| compound | theory | remark | result |
|---|---|---|---|
| SiO2/HfO2 (amorphous, oxide dipole layer with Ba/In = 75/25) | ML-r2SCAN | a learned potential made the glass; this method failed a lab check; the HfO2 is largely crystalline | ΔVth -1.149 V |
| non-crystalline Ta0.36Ti0.32Bi0.19Zr0.13O2.08 | ML-r2SCAN+rVV10 | a learned potential made the glass | E-modulus 94 GPa |
| amorphous In53Nb47 oxide | ML-r2SCAN | a learned potential made the glass | low-frequency dielectric constant 19.6 |
| a-Co0.57Y0.24Ni0.14Si0.05 | ML-r2SCAN | a learned potential made the glass | mass per unit volume 6.97 g/cm3 |